Machine-learning estimates, not calculations

crystal  method  remark  W_sep [J m-2]
R-3 Pd20Te7(01-12) on I4/mmm Sr2ZnN2(001)  ML-predicted r2SCAN+rVV10  this method failed a lab check: work of separation  1.26